Machine-learning estimates, not calculations

corundum (Al2O3), tungsten in place of one aluminum atom next to zirconium at an aluminum site by ML-estimated HSE06 (remark: shallow levels aren't counted) => thermodynamic charge transition level (+1/0) from the valence band 5.43 eV
α-quartz SiO2 (space group P3221), Cu-on-Si substitution and Sb substituting for Si side by side by ML-estimated HSE06 (remark: shallow levels aren't counted) => 0/-1 charge-state transition energy above the VBM 2.75 eV
wurtzite BeO, As on Be's site next to Fe on Be's site by surrogate HSE06 (remark: shallow levels aren't counted) => +3/+2 thermodynamic level (from VBM) 2.11 eV
silicon, Pd at a site normally held by Si next to the Nb_Si substitutional defect by ML-predicted HSE06 (remark: shallow levels aren't counted) => position of the +1/0 level above the VBM 0.51 eV
periclase (MgO), vacancy on the O sublattice as a nearest neighbour of the V_O defect by ML-estimated HSE06 (remark: shallow levels aren't counted) => transition level above valence band (+4/+3) 1.9 eV
3C-SiC, vacancy on the C site beside Se in place of one C atom by estimated HSE06 (remark: shallow levels aren't counted) => transition level above valence band (+4/+2) 0.65 eV
zinc-blende InP, substitutional Si on the P site immediately neighbouring Al substituting for In by surrogate HSE06 (remark: shallow levels aren't counted) => 0/-1 ionization level above the VBM 0.07 eV
zinc-blende GaSb, K_i interstitial beside interstitial Co by surrogate HSE06 (remark: shallow levels aren't counted) => transition level for +2/0 relative to the VBM 0.68 eV